Properties predicted by machine learning (not first-principles results).

We ran ML-DFT-r2SCAN on Fe on top of CdS(0001) and found that its interfacial energy γ is 2.8 J m⁻².